Surrogate-model predictions

crystal  symmetry  case  functional  result
baddeleyite-type HfO2  -  complex formed by the Cr interstitial and a vacancy on the O sublattice  ML-HSE  binding energy (positive if they attract) (v_O(-1) + Cr_i(-1) → v_O–Cr_i(-2)) 1.5 eV
InP  -  complex formed by Sn replacing In and Al replacing In  ML-HSE  binding energy (positive if they attract) (Al_In(0) + Sn_In(+1) → Al_In–Sn_In(+1)) -0.02 eV
ordered Hf0.5Zr0.5O2  Pc, no. 7  complex formed by Y replacing Hf and Ge replacing Zr, modeled as an ordered alloy  surrogate HSE  binding energy (positive if they attract) (Fermi level at the host's own trapped hole's level) 0.31 eV
beta-Ga2O3  C2/m  C on Ga's site next to Zn on Ga's site  surrogate HSE  binding energy (positive if they attract) (C_Ga(+1) + Zn_Ga(-1) → C_Ga–Zn_Ga(0)) 0.74 eV
diamond cubic Si  Fd-3m  interstitial K next to interstitial O  ML-HSE  binding energy (positive if they attract) (Fermi level at mid-gap) 0.38 eV
cubic Sc2O3  Ia-3  N on O's site next to Na on Sc's site  surrogate HSE  binding energy (positive if they attract) (Fermi level at mid-gap) -0.53 eV
GaSb  -  complex formed by the Li interstitial and Sr replacing Ga  ML-HSE  binding energy (positive if they attract) (Fermi level at the valence band's top) 0.39 eV
zinc-blende GaAs  F-43m  Se on As's site next to interstitial Mn  ML-estimated HSE  binding energy (positive if they attract) (Se_As(+1) + Mn_i(0) + e⁻ → Se_As–Mn_i(0)) 0.2 eV